Machine-learning estimates, not calculations

LiGa (110) on a Sr2GeSe4 (100) substrate
functional: estimated r²SCAN+rVV10
remark: this method failed a lab check: work of separation
W_sep: 0.8 J m-2

ScVO4 (100) on a CaMg2N2 (0001) substrate
functional: estimated r²SCAN+rVV10
W_sep: 0.9 J m-2

VIr3 (110) on a Bi2S3 (100) substrate
functional: estimated r²SCAN+rVV10
remark: this method failed a lab check: work of separation
W_sep: 2.3 J m-2

Pm-3m PaIr3(100) on Pm-3n V3Ge(110)
functional: estimated r²SCAN+rVV10
W_sep: 6.1 J m-2

PtIn2 (111) on a Se (10-10) substrate
functional: estimated r²SCAN+rVV10
remark: this method failed a lab check: work of separation
W_sep: 0.8 J m-2

cubic PbTiO3 (100) on a GaSb (100) substrate
functional: estimated r²SCAN+rVV10
W_sep: 1 J m-2

TiAl (101) on a Sn (100) substrate
functional: estimated r²SCAN+rVV10
W_sep: 2.2 J m-2

Ni3N (0001) on a SrZnF4 (001) substrate
functional: estimated r²SCAN+rVV10
remark: this method failed a lab check: work of separation
W_sep: 0.7 J m-2

P63/mmc BaAgSb(10-10) on Fm-3m Rb2PbCl6(110)
functional: estimated r²SCAN+rVV10
W_sep: 1.6 J m-2

HfSi2 (010) on an YIr2 (110) substrate
functional: estimated r²SCAN+rVV10
W_sep: 4.8 J m-2

Ti3AlN (111) on a Pt (111) substrate
functional: estimated r²SCAN+rVV10
W_sep: 5.9 J m-2

NbSb2 (20-1) on an Y2C (0001) substrate
functional: estimated r²SCAN+rVV10
W_sep: 2.6 J m-2

Hf (0001) on a V3B4 (001) substrate
functional: estimated r²SCAN+rVV10
W_sep: 5.2 J m-2

KSmS2 (10-14) on a ZnTe (100) substrate
functional: estimated r²SCAN+rVV10
W_sep: 0.7 J m-2

P63/m Nb3S4(10-10) on Pm-3m TiRu(110)
functional: estimated r²SCAN+rVV10
W_sep: 2.4 J m-2

Al (001)/lithiophosphate-type Li3PO4 (110)
functional: estimated r²SCAN+rVV10
remark: this method failed a lab check: a work of adhesion's change between two substrates
W_sep: 0.4 J m-2

Al3Sc(111) on Al2O3(0001) (corundum structure)
functional: estimated r²SCAN+rVV10
remark: this method failed a lab check: a work of adhesion's change between two substrates
W_sep: 1.2 J m-2

I-43m Pd16S7(110) on C2/m Hf2Te(001)
functional: estimated r²SCAN+rVV10
W_sep: 2.3 J m-2

NbRh3 (111) on an YIr2 (111) substrate
functional: estimated r²SCAN+rVV10
W_sep: 4.2 J m-2

Cu3Al (100) on a Ca2GeO4 (100) substrate
functional: estimated r²SCAN+rVV10
remark: this method failed a lab check: work of separation
W_sep: 0.8 J m-2

TlBr (110) on a tetragonal BaTiO3 (110) substrate
functional: estimated r²SCAN+rVV10
W_sep: 0.9 J m-2

Al(111) on YB2(10−11) (aluminium diboride structure)
functional: estimated r²SCAN+rVV10
remark: this method has passed no lab check, and failed one on pairs that react
W_sep: 2.4 J m-2

ThGe (100) on a MgGeAs2 (001) substrate
functional: estimated r²SCAN+rVV10
remark: this method failed a lab check: work of separation
W_sep: 1.7 J m-2

P63/mmc Ti3Al(0001) on Fm-3m CoSi2(111)
functional: estimated r²SCAN+rVV10
W_sep: 4 J m-2

hexagonal C (0001) on a TiSi2 (010) [Fddd] substrate
functional: estimated r²SCAN+rVV10
W_sep: 0.2 J m-2

CuZn(110) on C-ended W2C(110) (ζ-Fe2N structure)
functional: estimated r²SCAN+rVV10
remark: this method has passed no lab check, and failed one on pairs that react
W_sep: 2.6 J m-2

Pm-3m ScPd3(100) on F-43m ScAuSn(100)
functional: estimated r²SCAN+rVV10
remark: this method failed a lab check: work of separation
W_sep: 2.8 J m-2

Fm-3m ThN(100) on R-3c NaNO3(10-14)
functional: estimated r²SCAN+rVV10
remark: this method failed a lab check: work of separation
W_sep: 3 J m-2

CoGa3 (001) on a Zr3O (11-23) substrate
functional: estimated r²SCAN+rVV10
W_sep: 3.4 J m-2

WC (11-20) on an InBi (102) substrate
functional: estimated r²SCAN+rVV10
W_sep: 2.1 J m-2

P4/mmm TiAl(110) on Fdd2 Au2O3(110)
functional: estimated r²SCAN+rVV10
remark: this method failed a lab check: work of separation
W_sep: 8 J m-2

Fd-3m MgCu2(100) on I-42d SiO2(001)
functional: estimated r²SCAN+rVV10
remark: this method failed a lab check: work of separation
W_sep: 3.1 J m-2